Estimated by a model fitted to DFT

baddeleyite-type HfO<sub>2</sub>, pair made of the C interstitial and Hf-site Lu (C<sub>i</sub>–Lu<sub>Hf</sub>)
functional: ML-estimated HSE06
association energy for Lu<sub>Hf</sub>′ + C<sub>i</sub><sup>••••</sup> -> (Lu<sub>Hf</sub>-C<sub>i</sub>)<sup>•••</sup> (energy released on pairing): 1.21 eV